Properties predicted by machine learning for possibly hypothetical materials (not first-principles results)

- cubic titanium nitride (100) deposited on half-Heusler NdPdBi(100): ML-r2SCAN+rVV10 with HSE06 band edges (remark: this method failed a lab check; 4f levels left out) Schottky barrier height for electrons 0.2 eV
- tetragonal Ta2Ni(211) deposited on cubic lead telluride (100): ML-r2SCAN+rVV10 with HSE06 band edges (remark: this method failed a lab check) Schottky barrier height for electrons -0.1 eV
- P6422 TaSi2(10-11) on Fm-3m NaCl(100): ML-r2SCAN+rVV10 with HSE06 band edges (remark: this method failed a lab check) Schottky barrier height for electrons 2.8 eV
- tetragonal niobium phosphide (001) deposited on delafossite cuprous chromite (1-102): ML-r2SCAN+rVV10 with HSE06 band edges (remark: this method failed a lab check) Schottky barrier height for electrons 1.6 eV
- I4/mmm NbPd3(001) on F-43m SiC(110): ML-r2SCAN+rVV10 with HSE06 band edges (remark: this method failed a lab check) Schottky barrier height for electrons 0.7 eV
- bcc chromium(110) deposited on tetragonal gold(I) iodide (001): ML-r2SCAN+rVV10 with HSE06 band edges (remark: this method failed a lab check) Schottky barrier height for electrons 1.6 eV
- Fm-3m Au(111) on I-42m Cu2HgSiTe4(001): ML-r2SCAN+rVV10 with HSE06 band edges (remark: this method failed a lab check) Schottky barrier height for electrons 0.2 eV
- tetragonal tetrapalladium sulfide (001) deposited on silicon carbide (110) [F-43m]: ML-r2SCAN+rVV10 with HSE06 band edges (remark: this method failed a lab check) Schottky barrier height for electrons 0.8 eV